Machine-learning estimates, not calculations

surrogate DFT-HSE06 run on monoclinic ZrO2 (P21/c), Be on Zr's site next to Mg on Zr's site (remark: shallow levels aren't counted) finished: double acceptor level (-/2-) below E_c = 3.59 eV
surrogate DFT-HSE06 run on rhombohedral LaAlO3 (R-3c), Cd on Al's site next to In on La's site (remark: shallow levels aren't counted) finished: double donor level (2+/+) below E_c = 5.24 eV
ML-DFT-HSE06 run on α-alumina (R-3c), V(Al)-Sc(Al) (remark: shallow levels aren't counted) finished: donor level (+/0) below E_c = 7.14 eV
ML-predicted DFT-HSE06 run on monoclinic hafnium oxide (P21/c), N(i)-Se(O) (remark: shallow levels aren't counted) finished: transition level (+/-) below E_c = 2.91 eV
ML-predicted DFT-HSE06 run on tetragonal HfSiO4 (hafnium silicate) (I41/amd), W(Hf)-Ti(Hf) (remark: shallow levels aren't counted) finished: donor level (+/0) below E_c = 3.79 eV
ML-predicted DFT-HSE06 run on beta-silicon nitride (P63/m), Li(Si)-Al(Si) (remark: shallow levels aren't counted) finished: donor level (+/0) below E_c = 5.61 eV
estimated DFT-HSE06 run on zinc-blende Si0.5Ge0.5, I(Ge)-Ag(Ge), an ordered alloy (remark: shallow levels aren't counted) finished: acceptor level (0/-) below E_c = 0.08 eV
estimated DFT-HSE06 run on zinc(II) oxide (ZnO), complex formed by boron on the zinc site and nitrogen on the oxygen site (remark: shallow levels aren't counted) finished: transition level (3+/+) below E_c = 2.09 eV
ML-estimated DFT-HSE06 run on bixbyite In2O3 (Ia-3), Zn on In's site next to interstitial Fe (remark: shallow levels aren't counted) finished: triple donor level (3+/2+) below E_c = 2.44 eV
ML-DFT-HSE06 run on beta-Ga2O3 (C2/m), In on Ga's site next to Zn on Ga's site (remark: shallow levels aren't counted) finished: donor level (+/0) below E_c = 3.53 eV
ML-predicted DFT-HSE06 run on Si (silicon), N(i)-Pt(Si) (remark: shallow levels aren't counted) finished: donor level (+/0) below E_c = 0.8 eV
ML-predicted DFT-HSE06 run on A-lanthanum oxide, Sb(La)-B(La) (remark: shallow levels aren't counted) finished: transition level (4+/3+) below E_c = 4.97 eV
ML-estimated DFT-HSE06 run on 4H-silicon carbide (P63mc), N(i)-Cl(C) (remark: shallow levels aren't counted) finished: donor level (+/0) below E_c = 0.68 eV
ML-estimated DFT-HSE06 run on wurtzite AlN (P63mc), Re on Al's site next to Sn on Al's site (remark: shallow levels aren't counted) finished: double acceptor level (-/2-) below E_c = 0.5 eV